Crystal	Space group	Method	Electron effective mass [m_e]
SrEr2S4	Pnma	ML-r²SCAN+rVV10	0.52
Ti₂GeO₆	Pnnm	ML-DFT (r2SCAN)	1.15
Hg₃Zn₉Ca₂Se₃S₁₁	I4̄2d	ML-r²SCAN+rVV10	0.210
C₈H₁₀N₄O₅	P1̄	ML-r²SCAN+rVV10	7.4
KNbO₈P₂	P2₁/c	ML-DFT (r2SCAN)	6.7
MnCs₃Cl₇	P4/mbm	ML-r²SCAN+U	5.9
Ga₂SrB₂O₇	P3m1	ML-r²SCAN+rVV10	0.48
BaZn3GeN4	Cm	ML-DFT (r2SCAN)	0.202